# Estimates from a network trained on simulations for possibly hypothetical materials (not calculations)

ML-r²SCAN+rVV10 gives the cubic HfIr$_{3}$(100)/tetragonal BiOCl(001) interface (remark: this method failed a lab check) a work of separation of 0.93 J/m².
ML-r²SCAN+rVV10 gives the tetragonal Ba$_{3}$SiO$_{5}$(112)/cubic Dy$_{2}$O$_{3}$(110) interface (remark: this method failed a lab check) a work of separation of 1.33 J/m².
ML-r²SCAN+rVV10 gives the cubic Pd(100)/rhombohedral Ca$_{2}$PI(10$\bar{1}$4) interface (remark: this method failed a lab check) a work of separation of 2.08 J/m².
ML-r²SCAN+rVV10 gives P4/mmm TiAlN2(001) [rock salt (100)] on P-6m2 WC(11-20) (remark: this method failed a lab check) a work of separation of 3.90 J/m².